Output of a DFT surrogate (not calculations):

Within ML-r²SCAN+rVV10, I-4 Cu2ZnGeTe4(100) on Pnma NdRhO3(100) (remark: this method failed a lab check) is found to have a work of separation of 1.23 J/m².

a TiN(100) contact to 1L-SnSe was studied in ML-r²SCAN+rVV10, where its unrelaxed work of separation equals 0.79 J/m².